* BiO6SbSr2 [C2/m, no. 12]: ML-r2SCAN predicted smallest direct gap including spin–orbit coupling (SOC) 3.0 eV
* AuBa8Zn2 [C2/m, no. 12]: ML-r2SCAN elastic stiffness constant C12 7 GPa